Surrogate-model predictions

formula	theory	remark	work of separation [J/m²]
hexagonal AlTi4N3 (0001) grown on orthorhombic Pd7Se4 (100)	ML-estimated r2SCAN+rVV10	-	4.22
monoclinic TaSb2 (20-1) grown on cubic Rb2TeCl6 (100)	ML-estimated r2SCAN+rVV10	this method failed a lab check: work of separation	0.21
tetragonal VNi3 (101) grown on hexagonal Hf5Al3N (10-11)	ML-estimated r2SCAN+rVV10	-	4.7
P6/mmm TaB2(10-11) on R-3m BaTiF6(11-20)	ML-estimated r2SCAN+rVV10	this method failed a lab check: work of separation	0.48